Estimated by a model fitted to DFT

crystal & functional & work of separation [J/m²] \\
\hline
cubic PbS(100) covered by proustite Ag$_3$AsS$_3$(11$\bar{2}$0) & ML-estimated r²SCAN+rVV10 & 0.53 \\
orthorhombic BaB$_2$Se$_6$(001) covered by orthorhombic Ca$_3$GeO(121) & ML-estimated r²SCAN+rVV10 & 0.91 \\